RbY₂CuS₄ in Cmcm was studied in ML-r2SCAN meta-GGA (remark: without LO-TO splitting), where its highest Γ-point phonon frequency equals 337 cm-1. CrIn3Sb4Se3S9 in P1 was studied in ML-r2SCAN+rVV10, where its rigidity modulus equals 16.2 GPa. melt-quenched amorphous Se₄₀Sb₃₂Ge₂₈ was studied in ML-r2SCAN+D3 (remark: a learned potential made the glass), where its ΔE_form equals -0.06 eV atom⁻¹. Within ML-r2SCAN+rVV10, Ba₂SrSb₂ in Cmc2₁ is found to have a mh of 0.91 mₑ. CaAu₂O₆ in P3̄1m was studied in ML-r2SCAN meta-GGA, where its mh equals 3.8 mₑ. Na₂ZnSn₃O₈ in R3̄m was studied in ML-HSE06 hybrid DFT, where its formation enthalpy equals -1.68 eV atom⁻¹. Within ML-r2SCAN meta-GGA, melt-quenched amorphous GeO₁.₁₃N₀.₅₈ (remark: a learned potential made the glass) is found to have a predicted band gap including tail states of 2.51 eV. A (103)-oriented surface of MgPt₅Ge in P4/mmm was studied in ML-r2SCAN meta-GGA, where its *NH₃ adsorption energy ΔE from r2SCAN equals -1.08 eV. Within ML-r2SCAN+rVV10 with HSE06 band edges, the HfGeO₄ (112)–CoAl (110) interface is found to have an Ec − EF at the interface of 2.51 eV. Within an ML model of a dielectric-dependent hybrid + spin-orbit coupling, the interface of YScO₃ with BaTiO₃ (substrate: BaSn₀.₂₅Ti₀.₇₅O₃(001)) (remark: this method failed a lab check) is found to have a valence-band offset (YScO₃ minus BaTiO₃) of -0.28 eV. Within ML-r2SCAN meta-GGA, Zr₂Sc₂InSeN in Pm is found to have a rigidity modulus of 62 GPa. Within ML-r2SCAN+rVV10, an Ag (111) contact to 1L ZrNCl is found to have an unrelaxed work of separation W_sep of 0.42 J/m2. Within ML-r2SCAN+rVV10, Cd₃TeSe₂ in Cmc2₁ is found to have a formation enthalpy of -0.65 eV atom⁻¹. Within ML-r2SCAN meta-GGA, Mg₅Sc₆O₁₄ in P2/m (temperature: 300) is found to have an isotopically pure average lattice thermal conductivity at 300 K (r2SCAN, BTE) of 9.2 W/m-K. Nd₃BeCrS₇ in P6₃ was studied in ML-r2SCAN meta-GGA (remark: without LO-TO splitting), where its highest Γ-point phonon frequency equals 533 cm-1. A (011)-oriented surface of C₁₆H₁₂ in P2₁/c was studied in ML-r2SCAN meta-GGA, where its E_vac − E_VBM equals 5.21 eV.